Predictions of a model fitted to DFT (not simulated directly):

La3AgCr3 (Cmcm), (021) surface
functional: ML-r²SCAN
surface energy σ: 0.97 J m-2